Estimated by a model fitted to DFT

At the ML-r2SCAN+rVV10 level, Fm-3m Co2FeAl(110) on R3m NiS(02-21) shows a work of separation of 2.73 J/m².
At the ML-r2SCAN+rVV10 level, cubic MgAu(110) on tetragonal CuInS2(110) (remark: this method failed a lab check: work of separation) shows a work of separation of 1.1 J/m².
According to ML-r2SCAN+rVV10, β-Co(100) on cubic GaAs(110) (remark: this method failed a lab check: work of separation) has a work of separation of 2.44 J/m².
At the ML-r2SCAN+rVV10 level, anti-ThCr2Si2-type Gd2BiO2(101) on trigonal MgAl2C2(0001) (remark: this method failed a lab check: work of separation) shows a work of separation of 0.97 J/m².
At the ML-r2SCAN+rVV10 level, orthorhombic Zr2Se(010) on hexagonal LaZn5(10-10) shows a work of separation of 2.46 J/m².
At the ML-r2SCAN+rVV10 level, cubic BaSnO3(100) on tetragonal BaWO4(001) shows a work of separation of 1.14 J/m².
At the ML-r2SCAN+rVV10 level, rhombohedral Zr3O(10-11) on orthorhombic Sr3P4(110) (remark: this method failed a lab check: work of separation) shows a work of separation of 2.76 J/m².
According to ML-r2SCAN+rVV10, orthorhombic IrGe(001) on CrB-type NiB(110) has a work of separation of 3.05 J/m².
According to ML-r2SCAN+rVV10, P63/mmc Mg(0001) on I4/mmm Pt2Si(112) has a work of separation of 2.82 J/m².
At the ML-r2SCAN+rVV10 level, P63mc InN(0001)B on Fm-3m HfO2(111) shows a work of separation of 2.5 J/m².
At the ML-r2SCAN+rVV10 level, tetragonal TaO2(100) on orthorhombic Y3Ge4(001) shows a work of separation of 1.16 J/m².
At the ML-r2SCAN+rVV10 level, cubic ZrRu(100) on cubic LuMg(110) shows a work of separation of 4.44 J/m².